Estimated by a model fitted to DFT

Task: estimate the ML-estimated r2SCAN+rVV10 result for a rhombohedral InF₃(0001)/cubic LiCl(100) stack.
Answer: ideal work of separation 0.3 J m-2

Task: estimate the ML-estimated r2SCAN+rVV10 result for a cubic Rb₃AuO(110)/cubic AgSbF₆(110) stack.
Answer: ideal work of separation 1.1 J m-2

Q: What does ML-estimated r2SCAN+rVV10 give for a cubic ScPt₃(110)/orthorhombic Cu₃Ge(001) stack?
A: The ideal work of separation is 3.5 J m-2.

Q: What does ML-estimated r2SCAN+rVV10 give for a pyrite-type PdSb₂(111)/hexagonal Ti₂GaC(0001) stack?
A: The ideal work of separation is 3.4 J m-2.

Task: estimate the ML-estimated r2SCAN+rVV10 result for Im-3m Li(100) on Pnma TiSi(110).
Answer: ideal work of separation 1.8 J m-2

Q: What does ML-estimated r2SCAN+rVV10 give for a cubic CuI(111)B/β-YSF(0001) stack?
A: The ideal work of separation is 0.4 J m-2.

Task: estimate the ML-estimated r2SCAN+rVV10 result for TiN(001) on Si2N2O(010) (sinoite structure) (remark: this method failed its lab check).
Answer: ideal work of separation 1.8 J m-2

Task: estimate the ML-estimated r2SCAN+rVV10 result for a pyrite-type PdAs₂(110)/tetragonal Ta₅Ge₃(110) stack.
Answer: ideal work of separation 3 J m-2

Q: What does ML-estimated r2SCAN+rVV10 give for P-6m2 MoP(0001) on Pm-3m Fe4N(111)?
A: The ideal work of separation is 5.3 J m-2.

Q: What does ML-estimated r2SCAN+rVV10 give for Pm-3m VIr3(110) on Fd-3m LiGa(110)?
A: The ideal work of separation is 3.8 J m-2.

Q: What does ML-estimated r2SCAN+rVV10 give for an orthorhombic ScSi(111)/GaSe(0001) (P6₃/mmc) stack (remark: this method failed a lab check: work of separation)?
A: The ideal work of separation is 0.4 J m-2.

Task: estimate the ML-estimated r2SCAN+rVV10 result for a bcc Mo(111)/cubic ScPd₃(111) stack.
Answer: ideal work of separation 3.5 J m-2

Task: estimate the ML-estimated r2SCAN+rVV10 result for a hexagonal Co(101̄0)/cubic BN(100) stack (remark: this method failed a lab check: work of separation).
Answer: ideal work of separation 3.1 J m-2

Task: estimate the ML-estimated r2SCAN+rVV10 result for Co(0001) bonded to TaSi₂(112̄1) (remark: this method has passed no lab check, and failed one on pairs that react).
Answer: ideal work of separation 4.2 J m-2

Q: What does ML-estimated r2SCAN+rVV10 give for Fm-3m Rh(100) on Pnma Na2S5(001) (remark: this method failed a lab check: work of separation)?
A: The ideal work of separation is 2.8 J m-2.

Q: What does ML-estimated r2SCAN+rVV10 give for an anti-ThCr2Si2-type Gd₂BiO₂(101)/cubic NiAl(111) stack?
A: The ideal work of separation is 2 J m-2.

Q: What does ML-estimated r2SCAN+rVV10 give for Pm-3m YZn(111) on P63/mmc Na3As(0001) (remark: this method failed a lab check: work of separation)?
A: The ideal work of separation is 1.5 J m-2.

Task: estimate the ML-estimated r2SCAN+rVV10 result for an orthorhombic V₃B₄(112)/tetragonal BPO₄(100) stack (remark: this method failed a lab check: work of separation).
Answer: ideal work of separation 0.8 J m-2

Task: estimate the ML-estimated r2SCAN+rVV10 result for a rhombohedral LaCuO₃(112̄0)/tetragonal Pb₂ZrTiO₆(110) [perovskite (100)] stack (remark: this method failed a lab check: work of separation).
Answer: ideal work of separation 1.7 J m-2

Task: estimate the ML-estimated r2SCAN+rVV10 result for P6/mmm NbB2(0001) on P63/mmc Ho(0001).
Answer: ideal work of separation 4.5 J m-2

Q: What does ML-estimated r2SCAN+rVV10 give for a hexagonal CdSe(101̄0)/monoclinic MgV₂O₆(101̄) stack?
A: The ideal work of separation is 0.4 J m-2.

Task: estimate the ML-estimated r2SCAN+rVV10 result for a cubic Fe(100)/trigonal Pr₂O₂Se(011̄1) stack (remark: this method failed a lab check: work of separation).
Answer: ideal work of separation 1.7 J m-2

Task: estimate the ML-estimated r2SCAN+rVV10 result for an orthorhombic NbB(010)/hexagonal WC(112̄0) stack.
Answer: ideal work of separation 4.6 J m-2

Task: estimate the ML-estimated r2SCAN+rVV10 result for Pb(001) on SrMoO3(110) (cubic perovskite structure) (remark: this method has passed no lab check, and failed one on pairs that react).
Answer: ideal work of separation 0.7 J m-2